compound & symmetry & method & remark & result \\
\hline
cubic KZnF$_3$(110)/cubic CdSe(110) interface & - & ML-r2SCAN+rVV10 with HSE06 band edges & - & ΔE$_v$ (KZnF$_3$ relative to CdSe) -2.9 eV \\
Ni$_8$Ga$_3$MgLa$_{24}$ & No. 71 & ML-DFT-r2SCAN & - & Drude plasma energy ħΩ_p 1.6 eV \\
La$_2$Sr$_3$O$_5$Te & No. 69 & ML-DFT-r2SCAN & - & shear modulus G 30 GPa \\
Sr$_{0.5}$Pb$_{0.5}$Zr$_{0.75}$Sn$_{0.25}$O$_3$/SrSnO$_3$ heterojunction, pseudomorphic on PrScO$_3$(001) & - & an ML model of a dielectric-dependent hybrid with spin–orbit coupling & this method failed a lab check & ΔE$_v$ (Sr$_{0.5}$Pb$_{0.5}$Zr$_{0.75}$Sn$_{0.25}$O$_3$ relative to SrSnO$_3$) 1.4 eV \\
Pt$_2$Pd$_6$Zr & No. 12 & ML-DFT-r2SCAN & - & estimated band gap 0.0 eV \\
In0.375Ga0.625As/Al0.4375Ga0.5625As on GaAs(001) & - & ML-HSE06 with spin–orbit coupling & this method failed a lab check & ΔE$_c$ (Al$_{0.4375}$Ga$_{0.5625}$As relative to In$_{0.375}$Ga$_{0.625}$As) 0.7 eV \\
Ga$_{26}$SbN$_{27}$ & No. 225 & ML-r2SCANh & - & estimated band gap 0.7 eV \\
Cs6Tl2YIr4F23 & C2/m & ML-r2SCAN+rVV10 & - & estimated band gap 1.8 eV \\
amorphous InZnAlO$_x$ (In:Zn:Al = 57:25:18) & - & ML-DFT-r2SCAN & a learned potential made the glass & static relative permittivity 14 \\
WNi$_3$ZnTa(100) surface & No. 216 & ML-DFT-r2SCAN & - & surface energy σ 2.7 J/m² \\
amorphous Al57Si43 oxynitride with 33% N & - & ML-DFT-r2SCAN & a learned potential made the glass & formation energy -2.3 eV/atom \\
orthorhombic Pd$_3$Te$_2$(010) on matlockite-type CaHBr(001) & - & ML-r2SCAN+rVV10 & this method failed a lab check & W$_{sep}$ 0.4 J/m² \\
Zn$_{12}$Ca(100) surface & No. 226 & ML-DFT-r2SCAN & - & E$_{vac}$ − E$_F$ 3.8 eV \\
tetragonal PdS(110)/cubic Xe(110) interface, coincidence cell 2 & - & ML-r2SCAN+rVV10 with HSE06 band edges & - & ΔE$_v$ (PdS relative to Xe) 1.9 eV \\
Sc30Ni7SnRh17 & R-3m & ML-DFT-r2SCAN & - & Drude plasma energy ħΩ_p 2.8 eV \\
Fe$_2$Sb$_3$MoO$_9$ & No. 166 & ML-r2SCAN+U & - & formation energy -1.6 eV/atom \\
PtCs$_2$I$_4$ & No. 2 & ML-DFT-HSE06 & - & estimated band gap 2.6 eV \\
C$_{30}$H$_{46}$(10$\bar{1}$) surface & No. 2 & ML-r2SCAN+rVV10 & - & surface energy σ 0.1 J/m² \\
Cu$_{11}$Al$_3$Zr$_6$O$_9$(103) surface & No. 71 & ML-DFT-r2SCAN & - & E$_{vac}$ − E$_F$ 3.7 eV \\
V(110) on LiF(110) (rock salt structure) & - & ML-r2SCAN+rVV10 with HSE06 band edges & - & Schottky barrier height for electrons 4.8 eV \\
AlN(0001)/SnP$_3$ interface & - & ML-r2SCAN with HSE06 band edges & this method failed a lab check & Schottky barrier height for electrons 2.1 eV \\
CuS & No. 129 & ML-r2SCAN+D4 & - & bulk modulus K 51 GPa \\
InBiSr$_2$O$_6$ & No. 14 & ML-r2SCAN+rVV10 & - & bulk modulus K 141 GPa \\
Ta4In & C2/m & ML-DFT-r2SCAN & - & estimated band gap 0.0 eV \\